Estimates, from a fitted model

# ML-estimated thermal conductivity [W/(m K)]
Cs$_{3}$Y$_{2}$I$_{6}$F$_{3}$ = 0.65
Zn(AlSn)$_{2}$ = 38
Na$_{9}$Fe$_{6}$Te$_{4}$O$_{21}$ = 1.9
Na$_{2}$GeS$_{3}$ = 1.6
CsSe = 0.69
Ce$_{2}$BrCN$_{3}$ = 3.6
ordered Mg$_{0.8}$Cd$_{0.2}$Te = 2.5
Cd1.7Mn0.3HgS3 = 1.2